Machine-learning estimates, not calculations

crystal  functional  remark  ideal work of separation [J m⁻²]
delafossite CuCrO₂ (11̄02) with a rock-salt InTe (100) overlayer  estimated r2SCAN+rVV10  this method failed a lab check: work of separation  0.7